Surrogate-model predictions

Formula, Functional, Remark, W_sep [J m-2]
KBr (100) [Fm-3m] with a KCl (100) [Fm-3m] overlayer, ML-estimated r²SCAN+rVV10, -, 0.4
SrGa4 (101) [I4/mmm] with a Re (10-10) [P63/mmc] overlayer, ML-estimated r²SCAN+rVV10, -, 3.4
Hf (0001)/anatase-structured TiO2 (001) interface, ML-estimated r²SCAN+rVV10, this method failed a lab check: a work of adhesion's change between two substrates, 2.75
Sr2Nb2O7 (010) [Cmc21] with a Rb2TeCl6 (110) [Fm-3m] overlayer, ML-estimated r²SCAN+rVV10, -, 0.21